Surrogate-model predictions

With ML-estimated HSE06, we obtain for interstitial Li next to interstitial Mn in C in Fd-3m a binding energy (positive if they attract) (between neutral defects) of 3.21 eV. Calculations on Sn on Si's site next to Ti on Si's site in beta-Si3N4 in P63/m with ML-HSE06 yield a binding energy (positive if they attract) (Fermi level at mid-gap) of -0.02 eV. Calculations on Si on Ge's site next to interstitial Cr in alpha-quartz GeO2 in P3121 with ML-HSE06 yield a binding energy (positive if they attract) (Fermi level at mid-gap) of 0.09 eV. Calculations on the Fe–Be complex (Feᵢ–Beᵢ) in diamond-cubic Ge in #227 with ML-predicted HSE06 yield a binding energy (positive if they attract) (Be_i(0) + Fe_i(+1) → Be_i–Fe_i(+1)) of 0.73 eV. Calculations on Bi on Si's site next to interstitial Co in diamond cubic Si in Fd-3m with surrogate HSE06 yield a binding energy (positive if they attract) (Bi_Si(+1) + Co_i(0) → Bi_Si–Co_i(+1)) of -0.03 eV. With surrogate HSE06, we obtain for the Y–Be complex (Y(In)–Be(In)) in zincblende InP a binding energy (positive if they attract) (Be_In(-1) + Y_In(0) → Be_In–Y_In(-1)) of 0.1 eV. With surrogate HSE06, we obtain for Ge on Al's site next to Sn on Al's site in wurtzite AlN in P63mc a binding energy (positive if they attract) (Ge_Al(-1) + Sn_Al(-1) → Ge_Al–Sn_Al(-2)) of 0.37 eV. Calculations on vanadium at an interstitial site next to a Si substitutional on Ti in anatase TiO₂ in #141 with ML-predicted HSE06 yield a binding energy (positive if they attract) (Si_Ti(0) + vanadium_i(0) → Si_Ti–vanadium_i(0)) of 0.33 eV. With ML-HSE06, we obtain for a vacancy of Ga next to interstitial Cu in beta-Ga2O3 in C2/m a binding energy (positive if they attract) (v_Ga(-1) + Cu_i(+1) → v_Ga–Cu_i(0)) of 3.69 eV. With ML-estimated HSE06, we obtain for In on Ga's site next to interstitial Cr in zinc-blende GaP in F-43m a binding energy (positive if they attract) (Fermi level at mid-gap) of 0.1 eV. Calculations on the Y–Lu complex (Y(Hf)–Lu(Hf)) in HfO₂ in #29 with ML-predicted HSE06 yield a binding energy (positive if they attract) (Lu_Hf(-1) + Y_Hf(-1) → Lu_Hf–Y_Hf(-2)) of -0.16 eV. With ML-HSE06, we obtain for F on O's site next to interstitial Be in θ-Al2O3 in C2/m a binding energy (positive if they attract) (Fermi level at the valence band's top) of -1.09 eV. Calculations on a vacancy of Zr next to interstitial Cu in monoclinic ZrO2 in P21/c with estimated HSE06 yield a binding energy (positive if they attract) (v_Zr(-4) + Cu_i(+1) → v_Zr–Cu_i(-3)) of 2.79 eV. Calculations on Be on Sn's site next to Re on Sn's site in rutile SnO2 in P42/mnm with ML-estimated HSE06 yield a binding energy (positive if they attract) (Be_Sn(-1) + Re_Sn(+3) → Be_Sn–Re_Sn(+2)) of 1.83 eV. With ML-predicted HSE06, we obtain for the C–Br complex (C(Si)–Br(O)) in alpha-quartz SiO₂ in #154 a binding energy (positive if they attract) (Br_O(+1) + C_Si(+1) → Br_O–C_Si(+2)) of 0.65 eV. Calculations on the Sn–Sb complex (Sn(Al)–Sb(La)) in rhombohedral perovskite LaAlO₃ with surrogate HSE06 yield a binding energy (positive if they attract) (Sb_La(+2) + Sn_Al(+1) → Sb_La–Sn_Al(+3)) of -0.11 eV.